Provenance: each value below was estimated by a machine-learned model emulating the named method, and none was calculated or measured. Some random noise has been added.

ML-estimated HSE06 puts the binding energy (positive if they attract) (between neutral defects) for a substitutional In impurity at the Zr site complexed with a substitutional La impurity at the Zr site (In_Zr–La_Zr) in tetragonal ZrSiO4 (I4_1/amd) at about 0.1 eV.
Note that the ML-estimated HSE06 pairing energy (neutral pair from neutral constituents, positive means attraction) for Mo on Si's site next to interstitial Zr in diamond cubic Si (Fd-3m) is about 2.1 eV.
The binding energy of the complex (neutral defects, energy cost of separating the pair) that ML-estimated HSE06 assigns to the Br_Te–O_Te pair in CdTe is 0.4 eV.
Checked the ML-estimated HSE06 binding energy Eb for neutral defects (isolated defects minus complex) for the Al-F pair (Al_Ge–F_Ge) in zinc-blende GeSi (an ordered alloy) and got 1.1 eV.
For the binding energy Eb (neutral pair from neutral constituents, > 0 is attractive) for Mn on Ge's site next to N on Si's site in zinc-blende SiGe (F-43m, an ordered alloy), the ML-estimated HSE06 value is about 2.1 eV.
If ML-estimated HSE06 is used for the (Moᵢ–Clᵢ) defect complex in C-type yttria, the resulting E_b for neutral pair from neutral constituents (positive means attraction) is 3.9 eV.
The ML-estimated HSE06 number for the pair binding energy (isolated defects minus complex) for neutral pair from neutral constituents of an oxygen-for-germanium substitution neighboring a calcium-for-germanium substitution in zinc blende Si0.5Ge0.5 (ordered mixed crystal) is 3.4 eV.
